Estimates, from a fitted model

Columns: ML-estimated melting point T_m [kelvin]; ML-estimated linear thermal expansivity [10⁻⁶/K]; ML-estimated room-temperature thermal conductivity [W/(cm K)]; ML-estimated highest phonon frequency [cm⁻¹]; ML-estimated bulk modulus [GPa]
Cs3PrI6: 950 35.8 0.00410 130 10.3
AlIn2: 515 26.8 0.96 190 50
BaGa2SiSe6: 1228 11.2 0.0065 450 39.5
Rb3LaF6: 1217 24.7 0.0119 390 29.8
EuCdSiSe4: 1245 11.5 0.0108 390 39.6
IF3: 355 35.3 0.0114 600 13.5
GeW3: 2570 6.0 0.328 260 289
Ti2.5Mn0.5: 1495 9.5 0.118 290 117
Ga4Rh: 875 15.0 0.120 280 102
Sm26Ni8Sn9: 1247 13.8 0.0200 170 56
ZrTe2Br12: 527 31.9 0.00486 260 10.5
Yb7Si3: 1303 17.0 0.0126 240 43.3
Tl9ErO6: 911 19.3 0.0094 440 29.5
Ca0.39Sr0.61F2: 1569 19.5 0.0390 360 72
Rb2ZrBr6: 1013 36.1 0.0058 230 13.1
Sr(CO3)2: 940 21.9 0.0214 1600 48.5
KGe2Br5: 506 34.5 0.0056 220 12.8
IrNi2: 1794 10.0 0.64 250 249
Ba2ZnNSb: 1311 14.4 0.0136 570 41.0
antimony pentabromide: 317 35.2 0.0079 270 7.8
LiXeF3: 462 39.3 0.0114 580 21.5
orthorhombic Pb2LuS2I3 [Cmcm, #63]: 1077 20.6 0.0054 270 25.4
rubidium trimolybdate: 890 30.0 0.0203 1000 23.6
lithium dimolybdate: 891 18.7 0.0216 970 39.8
MgFe: 1208 17.1 0.246 320 72
Os2B0.75Sn2.25: 1707 8.0 0.093 540 178
Zn3PCl3: 886 20.0 0.0129 370 35.5
LaAg0.3Zn1.7: 1085 15.5 0.095 170 56
Ca3Pr4O9: 2171 11.7 0.0177 590 114
RuN5: 578 20.3 0.107 1900 36.5
Rb2Se3O10: 624 34.4 0.0154 960 21.3
PrCs3: 408 49.5 0.0355 130 3.14